Surrogate-model predictions

monoclinic ZrO2 in P21/c, Ag_Zr-W_Zr complex
functional: estimated HSE06
energy released by the reaction Ag_Zr(-1) + W_Zr(+2) → Ag_Zr–W_Zr(+1): 0.74 eV

Hf0.5Zr0.5O2 in hafnia's polar orthorhombic form, with Hf and Zr in alternate (001) planes, boron on the zirconium site paired with a potassium atom occupying a hafnium site
functional: ML-HSE06
reaction energy gain for B_Zr(-1) + K_Hf(-3) → B_Zr–K_Hf(-4): 0.68 eV

germanium, Al substituting for Ge next to interstitial Cl
functional: ML-HSE06
pair binding energy at total charge 0: 0.9 eV

rock-salt MgO, vacancy on the Mg sublattice adjacent to the Nb_Mg substitutional defect
functional: ML-estimated HSE06
remark: shallow levels aren't counted
0/-1 thermodynamic level (from VBM): 4.55 eV